compound & symmetry & method & lowest plasmon energy [eV] \\
\hline
TaV3Cr8 & I4mm & ML-r2SCAN & 11.6 \\
ordered Zr$_{0.5}$Ti$_{0.5}$In & P4/mmm, tetragonal & ML-r2SCAN & 13.9 \\
rhombohedral Li1 Mg8 Sn8 Sr1 & R-3m & ML-r2SCAN & 12.4 \\
YTeBi & I4/mmm, tetragonal & ML-r2SCAN+rVV10 & 15.7 \\
Sr$_2$Mg$_4$SnSb$_3$ & I4/mmm, tetragonal & ML-r2SCAN & 12.3 \\
Cu3Te5 & P63/mcm & ML-r2SCAN+rVV10 & 16.8 \\
Co$_3$WRu$_2$ & P4/mmm, tetragonal & ML-r2SCAN & 13.2 \\
Ag$_6$AlSn & P$\bar{6}$m2, hexagonal & ML-r2SCAN & 9.6 \\
SrAgSb$_2$ & Cmcm, orthorhombic & ML-r2SCAN & 12.0 \\
Mg$_3$CuAl$_{12}$ & P4mm, tetragonal & ML-r2SCAN & 15.1 \\
La$_4$Zr$_6$In$_4$CoIr & P$\bar{4}$3m, cubic & ML-r2SCAN & 12.7 \\
Hf$_3$VS$_8$ & C2/m, monoclinic & ML-r2SCAN+rVV10 & 16.7 \\
Ba$_3$Ag$_2$Au & Cmmm, orthorhombic & ML-r2SCAN & 8.0 \\
Sc$_3$P$_2$S & P$\bar{3}$m1, trigonal & ML-r2SCAN & 8.9 \\
As$_5$Te$_6$ & R$\bar{3}$m, rhombohedral & ML-r2SCAN+rVV10 & 9.8 \\
CaInGa & P$\bar{6}$m2, hexagonal & ML-r2SCAN & 12.3 \\
La$_2$NiSi & Amm2, orthorhombic & ML-r2SCAN & 12.3 \\
HfSc$_2$Ta$_{15}$ & P6$_3$mc, hexagonal & ML-r2SCAN & 21.2 \\
Ca3Ni3Au & Cmcm & ML-r2SCAN & 9.3 \\
Sc$_6$AgGa$_5$ & Cmmm, orthorhombic & ML-r2SCAN & 13.9 \\
BaMg$_3$Ga$_8$Pd$_5$ & Cmmm, orthorhombic & ML-r2SCAN & 12.7 \\
Y$_3$Co$_4$Si$_2$ & C2/m, monoclinic & ML-r2SCAN & 15.3 \\
MgPd2CsSb2 & P-3m1 & ML-r2SCAN & 7.8 \\
HfCu$_2$Si$_2$ & P4/nmm, tetragonal & ML-r2SCAN & 18.6 \\